Machine-learning estimates, not calculations

- HfO2 [Pca21], interstitial O next to one B atom in place of a host Hf atom: ML-HSE06 (remark: shallow levels aren't counted) ε(+1/0) − E_V 1.42 eV
- 4H-SiC [P63mc], Al on Si's site next to interstitial Be: estimated HSE06 (remark: shallow levels aren't counted) depth of the +1/-1 level below the CBM 0.47 eV